Machine-learning estimates for materials that may not exist (not simulated directly)

We ran ML-r2SCAN on InAs(100) contacted by TaB and found that its specific interface energy γi is 1.87 J/m^2.